Rough figures, taken from calculations and perturbed at random

polar orthorhombic HfO2 (Pca21), Ti occupying one Hf site with the Sc_Hf substitutional defect as its nearest neighbour by approximate HSE06 → E_C − ε(-1/-2) 1.58 eV